Estimated by a model fitted to DFT

Formula	Functional	Remark	Work of separation [J/m²]
cubic HfC(100) on top of cubic ScAl3(110)	ML-predicted r2SCAN+rVV10	-	1.9
cubic Si(110) on top of orthorhombic SrH2(100)	ML-predicted r2SCAN+rVV10	-	1.7
TiAl3-type NbGa3(112) on top of tetragonal Ba3SiO5(001)	ML-predicted r2SCAN+rVV10	this method failed a lab check: work of separation	1.4
hexagonal BaAg5(10-10) on top of cubic TiW(100) [bcc (100)]	ML-predicted r2SCAN+rVV10	-	2.5
hexagonal PtSb(10-10) on top of rhombohedral RbHoO2(10-11)	ML-predicted r2SCAN+rVV10	this method failed a lab check: work of separation	0.6
P-6m2 MoP(10-11) on Pbcn W2C(101)	ML-predicted r2SCAN+rVV10	-	4.2
fcc Cu(100) on top of trigonal Tm2O2S(01-11)	ML-predicted r2SCAN+rVV10	this method failed a lab check: work of separation	1.4
Fd-3m LaRu2(111) on P-3m1 Mg3Sb2(0001)	ML-predicted r2SCAN+rVV10	this method failed a lab check: work of separation	2.2